Output of a DFT surrogate for real and hypothetical materials (not first-principles results)

## ScLu₄Gd₃H₈O₈ in Cc
ML-r2SCAN shifted to the HSE06 gap results
Abbe number: 29.1

## LiLu(SO4)2 in Pmn21
ML-r2SCAN shifted to the HSE06 gap results
Abbe number: 80

## C₁₆H₁₂O₅Te in Amm2
ML-r2SCAN+rVV10 shifted to the HSE06 gap results
Abbe number: 13.2

## AlYSr₂S₅ in Cmc2₁
ML-r2SCAN+rVV10 shifted to the HSE06 gap results
Abbe number: 18.4

## TiZrCuS₅ in P2₁2₁2₁
ML-r2SCAN shifted to the HSE06 gap results
Abbe number: 7.0

## B7H4Cu2N6 in P212121
ML-r2SCAN+rVV10 shifted to the HSE06 gap results
Abbe number: 18.0

## Ba₂Ge₃O₈ in P2₁
ML-r2SCAN shifted to the HSE06 gap results
Abbe number: 50.0

## SrHf15O31 in P1
ML-r2SCAN shifted to the HSE06 gap results
Abbe number: 47.0